- rhombohedral WTcS4(11-20) surface (space group R-3m): ML-r²SCAN+rVV10 ionization energy 5.3 eV
- orthorhombic Ti4CuC2 (space group Cmcm): ML-DFT-HSE06 estimated band gap 0.0 eV
- SrCrO4 (space group Cmcm): ML-DFT-r2SCAN electronic permittivity 3.2
- triclinic Rb2Mn(SeO4)2·2H2O(010) surface (space group P-1), from the bulk band edges: ML-DFT-HSE06 ionization energy 6.5 eV